Crystal & Space group & System & Method & Remark & Result \\
\hline
NaBeP & P4/nmm & C$_{\mathrm{P}}$ center, growth conditions most conducive to defect formation & ML-r2SCAN with HSE06 band edges & further charges may be stable & formation energy with Fermi level at valence band top (charge 0) 2.28 eV \\
Y2CrVO6 & P21/c & - & ML-r2SCAN+U & - & net moment 0.227 μB per atom \\